Output of a DFT surrogate for real and hypothetical materials (not first-principles results):

## Be3Sn(111) (Pm-3n)
an ML model of the study of adsorption in HSE06+D4 (starting from r2SCAN's structures) results
adsorption energy of S by HSE06+D4: -2.06 eV

## Sm8P4Se3(11-1) (P2/m)
ML-RPBE results
adsorption energy of Cl by RPBE: -2.36 eV